Surrogate-model predictions

Crystal & Space group & System & Functional & Remark & Result \\
\hline
diamond-cubic Ge & - & complex formed by substitutional vanadium and the vacancy & surrogate HSE06 & - & Eb for neutral defects (positive = bound) 1.87 eV \\
GeO2 & P3_121, no. 152 & N hopping between interstitial positions, α-quartz, charge state +1 & estimated r2SCAN & - & migration barrier 1.32 eV \\
α-quartz SiO2 & - & As_Si-K_i pair & surrogate HSE06 & shallow levels aren't counted & E(0/+) - E_VBM 3.02 eV \\
anatase (TiO2) & - & Mg_Ti-Si_Ti pair & ML-predicted HSE06 & - & Eb for neutral defects (positive = bound) 0.6 eV \\
bixbyite In2O3 & Ia-3, no. 206 & Li_In-Se_O pair & ML-estimated HSE06 & shallow levels aren't counted & E(2+/4+) - E_VBM 1.14 eV \\
monoclinic HfO2 & - & Ti_Hf-H_i pair & surrogate HSE06 & - & Eb for neutral defects (positive = bound) 2.28 eV \\
C & Fd-3m & N on C's site next to interstitial Mn & ML-HSE06 & - & Eb for neutral defects (positive = bound) 3.78 eV \\
β-Si3N4 & - & Mg_Si-C_i pair & ML-HSE06 & - & Eb for (Mg_Si-C_i)′′′′ from Mg_Si′′ + C_i′′ (positive = bound) -1.55 eV \\
zinc-blende ZnS & F-43m & P on S's site next to interstitial Cu & surrogate HSE06 & - & Eb for (P_S-Cu_i)• from P_S× + Cu_i• (positive = bound) 0.95 eV \\
α-Al2O3 & R-3c & vacancy of Al next to a vacancy of Al & estimated HSE06 & shallow levels aren't counted & E(+/2+) - E_VBM 0.79 eV \\
3C-SiC & F-43m & As on C's site next to Nb on Si's site & surrogate HSE06 & shallow levels aren't counted & E(0/+) - E_VBM 2.03 eV \\
wurtzite ZnO & P63mc & S on O's site next to interstitial F & ML-estimated HSE06 & - & Eb for neutral defects (positive = bound) 0.41 eV \\
β-Ga2O3 & - & Fe_i-Li_i pair & ML-predicted HSE06 & shallow levels aren't counted & E(2+/3+) - E_VBM 1.77 eV \\
hafnon (HfSiO4) & - & Ti_Hf-Zr_Hf pair & ML-estimated HSE06 & - & Eb for (Ti_Hf-Zr_Hf)′′′ from Ti_Hf′′ + Zr_Hf′ (positive = bound) -0.43 eV \\
hexagonal La2O3 & - & Al_La-C_i pair & estimated HSE06 & - & Eb for (Al_La-C_i)× from Al_La× + C_i× (positive = bound) 1.08 eV \\
ZrHfO4 & Pc, no. 7 & Li_i-O_i pair, ordered alloy phase & surrogate HSE06 & shallow levels aren't counted & E(+/2+) - E_VBM 0.63 eV \\
MgO & Fm-3m & B on Mg's site next to Sr on Mg's site & ML-HSE06 & - & Eb for Fermi energy at the conduction band edge (positive = bound) 0.72 eV \\
2H-MoS2 & P6_3/mmc, no. 194 & Fe_Mo-Zn_Mo pair & estimated HSE06 & shallow levels aren't counted & E(−/0) - E_VBM 0.32 eV \\
ZnGaInO4 & P2/m, no. 10 & As_O-Ga_i pair, ordered alloy phase & ML-predicted HSE06 & - & Eb for (As_O-Ga_i)•• from As_O′ + Ga_i••• (positive = bound) 2.19 eV \\
ZnTe & F-43m & Si migration by the vacancy mechanism, zinc-blende, on Zn's site, paired with a vacancy of Zn, charge 0 & surrogate r2SCAN & - & migration barrier 1.84 eV \\
rhombohedral perovskite AlLaO3 & - & Na_Al-O_i pair & ML-estimated HSE06 & - & Eb for neutral defects (positive = bound) 1.2 eV \\
Au & Fm-3m, no. 225 & F hopping between interstitial positions, fcc & ML-predicted r2SCAN & - & migration barrier 0.35 eV \\
wurtzite GaN & P6_3mc, no. 186 & Ca_Ga-Na_i pair & surrogate HSE06 & - & Eb for Fermi energy at the conduction band edge (positive = bound) 0.61 eV \\
zinc-blende GaAs & - & complex formed by interstitial C and interstitial vanadium & surrogate HSE06 & - & Eb for (C_i-vanadium_i)• from C_i× + vanadium_i• (positive = bound) 1.29 eV \\